IrOs12Pt3 (P-4m2) by ML-PBEsol -> resistivity ρ at 300 K 11.2 micro-ohm cm
Gd2MgNiBi2O8 (Fd-3m) by ML-r2SCAN and HSE06 -> static dielectric constant ε0 26.3
AgVP2Se6 (C2) by ML-r2SCAN+rVV10 -> conduction-band effective mass 4.1 m_0
MnRhIrGa (F-43m) by ML-r2SCAN -> bulk modulus K 221 GPa